Properties predicted by machine learning.

[ML-r2SCAN+rVV10 with HSE06 band edges] tetragonal LaOCl(001)/cubic BaTe(100) stack, fit 2: band offset VBM(LaOCl) − VBM(BaTe) = -3.20 eV
[ML-r2SCAN+rVV10 with HSE06 band edges] P21/c Pb2O3(10-1) on F-43m AlSb(110), fit 2: band offset VBM(Pb₂O₃) − VBM(AlSb) = -1.23 eV
[ML-r2SCAN+rVV10 with HSE06 band edges] orthorhombic FeAs₂(101)/cubic FeSi(100) stack: band offset VBM(FeAs₂) − VBM(FeSi) = 0.10 eV
[ML-r2SCAN+rVV10 with HSE06 band edges] trigonal SiO₂(01-11)/trigonal Pr₂O₃(0001) stack, fit 2 (remark: 4f levels left out): band offset VBM(SiO₂) − VBM(Pr₂O₃) = -1.62 eV